Surrogate-model predictions

surrogate r²SCAN predicts that migration of the In(Si)–V(Si) pair in 4H-SiC (q = +1) has a migration barrier of 6.55 eV.
ML-predicted r²SCAN predicts that diffusion of interstitial Au in orthorhombic YF₃ (q = +1) has a migration barrier of 1.28 eV.
ML-predicted r²SCAN gives migration of the Sr(Mg)–V(Mg) pair in rock-salt MgO (q = -2) a migration barrier of 2.46 eV.
ML-estimated r²SCAN predicts that diffusion of interstitial Ti in zinc-blende CdTe (q = +2) has a migration barrier of 1 eV.
ML-predicted r²SCAN gives Co migration by the interstitial mechanism in SiGe in F-43m (ordered zinc-blende, charge +1) a migration barrier of 0.65 eV.
surrogate r²SCAN predicts that Cr migration by the interstitial mechanism in Si3N4 in P63/m (β-phase, charge 0) has a migration barrier of 0.52 eV.
ML-estimated r²SCAN gives As migration by the interstitial mechanism in InGaZnO4 in P2/m (ordered crystalline, charge -1) a migration barrier of 0.76 eV.
estimated r²SCAN predicts that Al migration by the vacancy mechanism in ZrO2 in P42/nmc (tetragonal, on Zr's site, paired with a vacancy of Zr, charge -5) has a migration barrier of 2.69 eV.
estimated r²SCAN gives Ge migration by the interstitial mechanism in InP in F-43m (zinc-blende, charge 0) a migration barrier of 0.89 eV.
estimated r²SCAN predicts that Mo migration by the vacancy mechanism in NiSi2 in Fm-3m (fluorite-type, on Si's site, paired with a vacancy of Si) has a migration barrier of 2.08 eV.
surrogate r²SCAN gives diffusion of interstitial Ru in anatase TiO₂ (q = +3) a migration barrier of 1.36 eV.
ML-r²SCAN predicts that diffusion of interstitial Nb in diamond-cubic Ge (q = +1) has a migration barrier of 1.53 eV.
estimated HSE06 gives diffusion of interstitial Ge in fluorite-type CaF₂ (q = -2) a migration barrier of 0.95 eV.
ML-estimated r²SCAN predicts that Sn migration by the interstitial mechanism in Y3Al5O12 in Ia-3d (garnet, charge 0) has a migration barrier of 0.73 eV.
ML-r²SCAN gives diffusion of interstitial F in C54 TiSi₂ a migration barrier of 0.93 eV.
ML-estimated r²SCAN gives P migration by the interstitial mechanism in In2O3 in Ia-3 (bixbyite, charge +1) a migration barrier of 1.56 eV.